amorphous W58Ta42 oxide
functional: ML-DFT (r2SCAN)
remark: a learned potential made the glass
static relative permittivity ε_r: 14

non-crystalline Ge29Sb23Te21Se27
functional: ML-DFT (r2SCAN)
remark: a learned potential made the glass
static relative permittivity ε_r: 30